formula & functional & remark & formation energy [eV/atom] \\
\hline
amorphous Si68Al32 oxynitride with 5% N & ML-r²SCAN & a learned potential made the glass & -2.8 \\